Learned estimates of DFT results

ML-r2SCAN run on As1 La3 O3 [C2/m, no. 12], temperature: 300 K finished: C_V = 1.76 MJ/(m³ K)
ML-r2SCAN run on ScCrFe2 [P4/mmm] finished: spin polarization ratio at the Fermi energy (absolute value) = 37.6 %
ML-r2SCAN run on Nb1 O8 P2 Rb1 [C2/c, no. 15] finished: ZPE = 88 meV atom⁻¹
ML-r2SCAN run on Hf2 Pd1 Pt2 [I4/mmm, no. 139] finished: D(E_F) = 0.489 per eV per atom